Estimates for ideal, clean interfaces

Formula  Functional  Separation work [J m-2]
orthorhombic CuTe(001)/fcc Rh(111) junction  ML-estimated r²SCAN+rVV10  1.66